NaMgP (P4/nmm), (110) surface
functional: ML-r2SCAN
VBM depth below vacuum: 3.67 eV

Mn5Zn6Ni3As4O24 (P-1), (-111) surface, from the bulk band edges
functional: ML-r2SCAN+U
VBM depth below vacuum: 5.74 eV

RbCuThS3 (P63/m)
functional: ML-r2SCAN
high-frequency dielectric constant ε<sub>∞</sub> (r2SCAN): 4.96

Si<sub>0.6</sub>C<sub>0.08</sub>N<sub>0.21</sub>H<sub>0.11</sub> glass (ρ = 2.416 g/cm³)
functional: ML-r2SCAN+rVV10
remark: a learned potential made the glass
formation energy: -0.21 eV atom⁻¹

barium tungstate (001) covered by osmium (0001)
functional: ML-r2SCAN+rVV10 with HSE06 band edges
Φ<sub>Bn</sub>: 2.21 eV

GaVO4 (C2/m), Ga and V on each other's sites, charge: 0
functional: ML-r2SCAN
site-exchange energy for two neighboring atoms: 1.38 eV

strontium hafnate (001) covered by lead (001)
functional: ML-r2SCAN+rVV10 with HSE06 band edges
Φ<sub>Bn</sub>: 2.09 eV

Ba<sub>2</sub>SiSe<sub>5</sub> (Cm, #8)
functional: ML-r2SCAN+rVV10
formation energy from the elements: -1.45 eV atom⁻¹

KGd(NH2)4 (C2/c)
functional: ML-r2SCAN
estimated E<sub>g</sub>: 3.17 eV

K<sub>8</sub>ZnNiO<sub>6</sub> (P31m, #157)
functional: ML-r2SCAN
estimated E<sub>g</sub>: 1.21 eV

Cs<sub>2</sub>HfS<sub>3</sub> (Cmcm, #63), neutral vacant sulfur site, S-rich chemical potentials
functional: ML-r2SCAN+rVV10
defect formation enthalpy ΔH<sub>f</sub>: 4.46 eV

4H-SiC–Dy<sub>0.7</sub>B<sub>0.3</sub>O<sub>1.5</sub> interface
functional: ML-r2SCAN with hybrid band edges
remark: a learned potential made the glass; this method failed a lab check; 4f levels left out
conduction band offset (Dy<sub>0.7</sub>B<sub>0.3</sub>O<sub>1.5</sub> relative to 4H-SiC): 0.69 eV

Rh, dilute Fe impurity
functional: ML-r2SCAN
enthalpy of solution from the pure element: -0.39 eV

Cs<sub>6</sub>SrCl<sub>8</sub> (R-3, #148)
functional: ML-r2SCAN+rVV10
hole mass: 12.8 m0

PdTi/alumina
functional: ML-r2SCAN
remark: a learned potential made the glass
W<sub>sep</sub> (unrelaxed): 2.48 J m⁻²

ZnC<sub>4</sub>H<sub>2</sub>O<sub>4</sub>·2H<sub>2</sub>O (P2<sub>1</sub>/c, #14)
functional: ML-r2SCAN+rVV10
hole mass: 3.7 m0

Ti<sub>3</sub>Ca<sub>2</sub>O (Immm, #71), neutral vacant titanium site, Ti-rich chemical potentials
functional: ML-r2SCAN
defect formation enthalpy ΔH<sub>f</sub>: 1.65 eV

YCu2Sn2 (C2/m)
functional: ML-r2SCAN
formation energy from the elements: -0.39 eV atom⁻¹

Se<sub>40</sub>Sb<sub>35</sub>Te<sub>20</sub>Si<sub>5</sub> glass
functional: ML-r2SCAN with HSE06's shift
remark: a learned potential made the glass; this method failed a lab check
estimated optical gap E<sub>opt</sub> from Tauc extrapolation: 1.15 eV

cesium (111) [Im-3m] on BaAu<sub>2</sub>P<sub>4</sub> (001) [Fddd]
functional: ML-r2SCAN+rVV10
remark: this method failed a lab check
work of separation: 1.11 J m⁻²

amorphous Ag79Ga16Al5 oxide
functional: ML-r2SCAN+rVV10
remark: a learned potential made the glass
material density: 6.99 g/cm³

In<sub>0.1875</sub>Al<sub>0.1875</sub>Ga<sub>0.625</sub>As<sub>0.5</sub>Sb<sub>0.5</sub>/Cd<sub>0.0625</sub>Mg<sub>0.9375</sub>S<sub>0.4375</sub>Se<sub>0.5625</sub> heterojunction, (110) orientation, at the in-plane lattice constant of InP
functional: ML-HSE06 + spin-orbit coupling
remark: this method failed a lab check
conduction band offset (Cd<sub>0.0625</sub>Mg<sub>0.9375</sub>S<sub>0.4375</sub>Se<sub>0.5625</sub> relative to In<sub>0.1875</sub>Al<sub>0.1875</sub>Ga<sub>0.625</sub>As<sub>0.5</sub>Sb<sub>0.5</sub>): 0.21 eV

lithium oxide (111) [Fm-3m] with a scandium trialuminide (111) [Pm-3m] overlayer
functional: ML-r2SCAN+rVV10 with HSE06 band edges
remark: this method failed a lab check
Φ<sub>Bn</sub>: 4.13 eV

silver gallium sulfide (103) [I-42d]/magnesium oxide (100) [Fm-3m] interface
functional: ML-r2SCAN+rVV10 with HSE06 band edges
valence band offset (AgGaS<sub>2</sub> relative to MgO): 1.03 eV